Estimates, from a fitted model

# ML-estimated thermal conductivity [W m⁻¹ K⁻¹]; ML-estimated formation enthalpy [eV/atom]; ML-estimated highest zone-centre phonon frequency [meV]; ML-estimated Debye temperature [kelvins]; ML-estimated coefficient of thermal expansion [ppm/K]
Bi2 Se4 Zn1 | 0.78, -0.45, 24, 176, 14.2
B2 F2 Ho2 O6 Sn1 | 1.67, -3.18, 150, 387, 7.7
Al0.72In0.28As | 9.5, -0.51, 45, 334, 5.0
Rb<sub>0.5</sub>K<sub>0.5</sub>AuF<sub>6</sub> | 1.07, -1.59, 74, 173, 32.7
Ho2 Rh12 Sb7 | 5.9, -0.67, 32, 266, 11.1
CsBaMgBiSb3 | 0.58, -0.66, 29, 153, 20.5
Ag9 Sb1 Te6 | 0.207, -0.14, 22, 135, 21.0
Fe2 Na1 P2 (I4/mmm) | 8.1, -0.56, 53, 380, 19.6
PdSe<sub>1.6</sub>S<sub>0.4</sub> | 10.1, -0.27, 44, 202, 2.3
Zr<sub>0.78</sub>Hf<sub>0.22</sub>C<sub>0.87</sub> | 29.7, -1.08, 77, 627, 6.7
Fm-3m TbGaAu2 | 19.6, -0.74, 21, 172, 15.9
Lu1 Na1 O6 Zr2 (R-3c) | 2.73, -3.53, 98, 497, 8.0
B3 Ca4 O16 Tm4 Y1 | 2.14, -3.53, 150, 452, 8.0
LiY<sub>0.6</sub>Lu<sub>0.4</sub>F<sub>4</sub> | 4.26, -4.05, 60, 395, 13.0
K2Pb2S5 | 0.91, -0.69, 44, 175, 22.8
Cl2 Li1 Rb1 | 1.31, -2.19, 33, 223, 39.6
As2 Ba1 Be1 Ca1 | 1.62, -1.04, 61, 287, 13.8
Ba2 Bi1 Mn1 O6 | 1.66, -2.28, 78, 348, 11.4
Sm2.93La1.07Sn3O12 | 2.52, -3.01, 88, 464, 8.3
Cu1 Ge2 Sb3 (F-43m) | 5.1, 0.03, 29, 250, 8.7
Ge2 Li5 N3 (R-3m) | 7.9, -0.49, 90, 576, 17.9
Cu1 Ni1 S2 | 7.4, -0.40, 46, 303, 10.1
Ga5 S12 Sm3 | 1.52, -1.47, 50, 305, 10.6
K1 Pd1 | 50, -0.03, 28, 164, 32.1
CaRh<sub>0.2245</sub>Co<sub>0.6735</sub>Ni<sub>0.972</sub>As<sub>2</sub> | 11.8, -0.70, 34, 277, 15.9
Li<sub>0.3</sub>K<sub>0.7</sub>F | 3.43, -3.02, 37, 375, 32.7
Ba<sub>0.5</sub>Sr<sub>0.5</sub>F<sub>2</sub> | 3.56, -4.20, 38, 314, 20.2
holmium sesquiselenide (Pnma) | 1.41, -2.10, 26, 234, 12.3
Si<sub>0.6</sub>Ga<sub>0.4</sub> | 9.2, -0.02, 52, 413, 10.4
SrFSnBiO3 | 1.29, -2.30, 82, 283, 13.0
Ga1 S3 Sb1 | 1.39, -0.57, 49, 221, 11.8
Zr<sub>0.5</sub>Y<sub>0.5</sub>O<sub>1.926</sub> | 2.38, -3.81, 96, 584, 9.2